Task: estimate the ML-HSE06 result for Mg4ZnHgMo2O12 [Cmc21].
Answer: electronic contribution to the dielectric constant 3.8

Q: What does ML-HSE06 on a learned potential's paths give for H migration by the interstitial mechanism in Ba3AlHO4 [Pnma] (charge: 2, path: the easiest)?
A: The migration barrier Em is 0.4 eV.

Task: estimate the ML-r²SCAN+rVV10 result for amorphous As18S26Te42Ag14 (remark: a learned potential made the glass).
Answer: mass density 5.3 g cm⁻³

Task: estimate the ML-r²SCAN+rVV10 result for C12Cl8Te4N2 [Iba2].
Answer: mh* 1.6 m0